compound	space group	system	method	remark	result
cubic ScS(100)/orthorhombic La₂TiO₅(100) Schottky contact	-	-	ML-r2SCAN+rVV10 with HSE06 band edges	this method failed a lab check	Ec − EF at the interface 0.64 eV
C7H10Cu3FNO12Ge3	P-1	Ge vacancy	ML-HSE06	further charges may be stable	(1+/0) donor level above the valence band 1.03 eV
β-Ga₂O₃(2̄01)–Ti₃Ir interface	-	-	ML-r2SCAN	-	energy per unit interface area -3.52 J/m²
a-ZrO₂ with a Hf₃Al metal gate	-	-	ML-r2SCAN	a learned potential made the glass	work of separation W_sep without relaxation 4.01 J/m²